ML-r2SCAN meta-GGA predicts that orthorhombic Ge2O6Pb (space group Ibam) has an enthalpy of formation of -1.40 eV/atom.
ML-r²SCAN, quasi-harmonic to first order gives monoclinic GaO6Ra2RhZn (space group P2/m) a direction-averaged linear expansion coefficient αL(300 K) computed with the r2SCAN functional of 10.3 ppm/K.
ML-DD-RSH-CAM predicts that N_{Si} in trigonal trisilicon tetranitride (space group P31c) (remark: further charges may be stable) has a (0/-1) charge transition level above the VBM of 3.40 eV.
ML-r2SCAN meta-GGA gives rhombohedral CSiV2 (space group R3m) an estimated Eg of 0.00 eV.
ML-r²SCAN with HSE06 band edges gives RhPb on CdSe(0001) (remark: this method failed a lab check) a Schottky barrier to the conduction band of -0.12 eV.
ML-r2SCAN meta-GGA predicts that trigonal Mg8NaNb6 (space group P-3) has a B0 of 54 GPa.
ML-r2SCAN meta-GGA predicts that the (001) surface of AgCuMgBiSe4 (space group I-4) has a specific surface energy of 0.31 J/m².
ML-r2SCAN meta-GGA gives tetragonal Ag3In3Lu2 (space group P4/mmm) a B0 of 77 GPa.
ML-r2SCAN meta-GGA predicts that AuPb2 on SiGe(110) has an interface energy E_int of 0.73 J/m².
ML-r²SCAN with HSE06 band edges predicts that N on S's site in ZnInCrS4 (space group Pbca) (remark: further charges may be stable) has a (0/-1) charge transition level above the VBM of 0.38 eV.
ML-r2SCAN meta-GGA predicts that a-Ca0.57Pb0.33Te0.1O1.1 (remark: a learned potential made the glass) has an εs of 15.9.
ML-r2SCAN meta-GGA gives hexagonal Ag5Ca3F12 (space group P-62m) a plasma frequency ωp of 0.55 eV.
ML-r2SCAN meta-GGA predicts that the (100) surface of TlCuGeS3 (space group Pnma) has a valence band maximum below the vacuum level of 4.56 eV.
ML-r²SCAN+rVV10 predicts that tetragonal Li2Nb4Se9 (space group I4/m) has an estimated Eg of 0.00 eV.
an ML model of an optimally tuned hybrid with spin-orbit coupling predicts that orthorhombic Na2O4Sn (space group C222_1) has an estimated Eg of 5.43 eV.
ML-r2SCAN meta-GGA gives amorphous silicon aluminum oxynitride (Al/(Si+Al) = 0.26, N/(N+O) = 0.38) (remark: a learned potential made the glass) an εs of 6.69.
ML-r2SCAN meta-GGA gives cubic barium aluminum sulfide (space group Fd-3m) an enthalpy of formation of -1.49 eV/atom.
ML-HSE06+D3 gives orthorhombic OSb2Se2 (space group Pnma) an estimated Eg of 1.18 eV.
ML-r²SCAN+rVV10 predicts that triclinic C12H15ClF4O3 (space group P-1) has a conduction-band effective mass of 8.6 m0.
ML-PBEsol+U predicts that PdIr4In2Si4 (space group I-42m) (remark: without LO-TO splitting) has a highest phonon wavenumber at q = 0 (without LO–TO splitting) of 454 1/cm.
ML-r²SCAN+rVV10 predicts that Pbam PbZrO3(001) on R-3m CdCl2(0001), fit 2 (remark: this method failed a lab check) has an interfacial work of separation of 0.28 J/m².
ML-HSE06 hybrid DFT gives orthorhombic GaO5ScSr2 (space group Ima2) a low-frequency dielectric constant of 15.5.
ML-r2SCAN meta-GGA predicts that Hf3Zr2Sc9Ga3Ir3 (space group P1) has a plasma frequency ωp of 1.67 eV.
ML-r2SCAN meta-GGA gives amorphous HfSiO4 with a crystalline WZrN2 metal gate, with 7 O/nm² at the interface (remark: a learned potential made the glass) an unrelaxed work of adhesion of 2.80 J/m².